Estimated by a model fitted to DFT

{"formula": "cubic ZrRu (100)/C49 ZrSi2 (021)", "xc": "ML-r2SCAN+rVV10", "interface separation energy [J m-2]": 4.25}
{"formula": "trigonal Mg3Sb2 (0001)/trigonal Ge2As2Te5 (0001)", "xc": "ML-r2SCAN+rVV10", "interface separation energy [J m-2]": 0.42}